Note: every value here is a machine-learned estimate of the named method's result; none was calculated or measured. Some random noise has been added.

In this work, the binding energy (separated minus paired, all defects neutral) for sodium substituting for W paired with a vacancy on the Se sublattice at nearest-neighbour distance in monolayer WSe₂ at the ML-estimated HSE06 level is 1.5 eV.
The ML-estimated HSE06 functional places the E_bind (positive if bound) for neutral pair from neutral constituents for a Ru–B defect pair (Ru_{Al}–B_{i}) in theta-alumina at 2.6 eV.
For an As_O-Ta_i pair in sinoite (Si2N2O), ML-estimated HSE06 gives the complex binding energy for neutral defects (> 0 is attractive) as 4.54 eV.
For reference, the ML-estimated HSE06 binding energy (positive if they attract) (between neutral defects) for the copper interstitial paired with a cobalt substitutional on zinc in zincblende ZnSe is 1.1 eV.
For the pairwise binding energy for a complex of the sodium adatom and the Sn_Mo substitutional defect at nearest-neighbour separation in monolayer MoSe₂ (remark: all defects neutral), the ML-estimated HSE06 value is 1.5 eV.
This section concerns the strontium-on-W substitution adjacent to a single tantalum adatom in monolayer WS₂, whose binding energy (drop in energy from two distant neutral defects to one neutral pair) in ML-estimated HSE06 is 2.5 eV.
The short answer is that the ML-estimated HSE06 E_bind (energy released on pairing) for neutral defects for an As–Te defect pair (As_O–Te_O) in wurtzite BeO (P6₃mc, #186) is 2.10 eV.
Based on ML-estimated HSE06, the binding energy (positive if they attract) (between neutral defects) for Ge on Sn's site next to interstitial Nb in alpha-SnO (P4/nmm) is estimated at 1.2 eV.
With exchange and correlation described by ML-estimated HSE06, the E<sub>bind</sub> (neutral defects, isolated defects minus complex) for the O-Cu pair (O<sub>i</sub>–Cu<sub>i</sub>) in hexagonal boron nitride is 4.1 eV.
The ML-estimated HSE06 number for the binding energy (positive if they attract) (between neutral defects) of a nearest-neighbor H(Sb)–Fe(i) pair in zinc-blende gallium antimonide is about 2.2 eV.
[ML-estimated HSE06] The E_bind for neutral defects (energy cost of separating the pair) for F on O's site next to interstitial Ag in cubic Y2O3 (Ia-3) is -0.2 eV.
We consider the Al interstitial neighboring a substitutional Bi impurity at the S site in 2H-WS$_{2}$, for which the ML-estimated HSE06 binding energy (neutral pair from neutral constituents, energy released on pairing) is about 1.1 eV.
Method: ML-estimated HSE06; property: pairing energy for neutral pair from neutral constituents (positive = bound); structure: Ti at an interstitial site paired with the N self-interstitial in β-silicon nitride; value: about 5.3 eV.
